Estimates, from a fitted model

Table. ML-estimated Debye temperature [K].
Yb₀.₂₈₅Eu₀.₀₁₅Co₄Sb₁₂, 300
Sm₂CdAu₂, 190
Pb0.4Sn0.6Se0.2Te0.8 (Fm-3m), 180
EuPt₅ (#191), 250
Ti(WO4)2, 340
Rb₄Hf₅O₁₂, 400
Lu3Al11Ga2O24, 650
LaIn₂Ir₃, 260
ZrZn0.06Ag0.94Au4, 200
Nb0.39Cr0.61, 450
SrCu₂PbS₄ (#144), 240
DyLuO₃, 390
ScPCu, 450
Rb0.97Na0.03Cl (Fm-3m), 170
CeZnPt, 190
Rb₀.₉Na₀.₁ (#229), 63
DyTl₂Ni₅ (#139), 240
Ba₃Ag₂, 120
Ba₂AuSi₃, 270
AlTl₂Pt, 160
Ba₀.₄Sr₀.₆SnO₃, 520
Tl₅P₅O₁₂, 200
Pd₂Ga₀.₅Au₀.₅, 260
Hf₂₀.₄Ni₀.₀₁Ru₅.₆₉Si₃.₉, 280